Rough figures, taken from calculations and perturbed at random

LaAlO3, Ga on interstitial sites [+3], rhombohedral by approximate r2SCAN → energy barrier for diffusion (excluding formation) (along [1 2 -1]) 0.61 eV
GaN, +2 state of interstitially diffusing Ru, wurtzite by approximate r2SCAN (remark: At the highest saddle the closed shell isn't the lowest electronic state; If the spin changes on the way, to 2 unpaired electrons, the barrier in r2SCAN could be as low as 2.25 eV; If the spin changes on the way, to 2 unpaired electrons, the barrier in HSE06 could be as low as 2.46 eV) → diffusion barrier (within the (0 0 1) plane) 3.11 eV